Compound, Symmetry, Case, Method, Remark, Result
InSb–In0.8125Al0.1875As0.25P0.75 heterointerface grown on In0.25Ga0.75As(110), -, -, ML-HSE06 + SOC, this method failed a lab check, ΔE_v (InSb relative to In0.8125Al0.1875As0.25P0.75) 1.67 eV
rhombohedral Sr2AuO2F, "R-3m, No. 166", -, ML-r2SCAN, -, rigidity modulus 16.3 GPa
tetragonal GaK2Te, "P4/mmm, No. 123", (110) slab, ML-r2SCAN+rVV10, -, work function φ 2.21 eV
amorphous 66.3SiO2–19.6Al2O3–11TiO2–3.1La2O3 (mol%), -, -, ML-r2SCAN, a learned potential made the glass, ΔE_form -3.03 eV per atom
monoclinic Ca2SnPt4Fe3, "P2_1/m, No. 11", -, ML-r2SCAN, -, bare plasma frequency ω_pl 2.84 eV
Na6GaAs3, P-1, at 300 K, ML-r2SCAN+rVV10, -, κ_L (isotopically pure) 0.83 W/(m K)
amorphous Ge24Ag13Se49S14, -, -, ML-r2SCAN with HSE06's shift, a learned potential made the glass; this method failed a lab check, predicted Tauc gap 1.27 eV
triclinic Ca7MnTeW7O32, "P1, No. 1", -, ML-r2SCAN+U+rVV10, -, rigidity modulus 40.7 GPa
amorphous 33.3Al2O3–51.9SiO2–14.8La2O3 (mol%), -, -, ML-r2SCAN with HSE06's shift, a learned potential made the glass; this method failed a lab check, predicted Tauc gap 6.49 eV
orthorhombic YMnO3 (yttrium manganate), "Pnma, No. 62", (100) slab, ML-r2SCAN, -, specific surface energy 1.20 J/m²
amorphous Ti61Co39 oxynitride with 24% N, -, -, ML-r2SCAN+rVV10, a learned potential made the glass, per-atom formation energy -2.35 eV per atom
Ni8Pt6Ga, P-1, (010) surface, ML-r2SCAN, -, H adsorption energy (r2SCAN) -0.59 eV